These calculated values have been blurred a little, so none is exact

With approximate DFT-HSE06, we obtain for the complex formed by germanium replacing aluminum and titanium replacing aluminum (GeAl–TiAl) in alpha-Al$_2$O$_3$ [R$\bar{3}$c] a transition level below conduction band (+1/-1) of 2.38 eV.